Ca2Sm2O2Se3; ML-estimated static dielectric constant; 11.7

Take the ML-estimated static dielectric constant of Ba2Co2O10Si3 to be 8.

Update: Cl1.5I0.5O7 ML-estimated static dielectric constant is 5.8.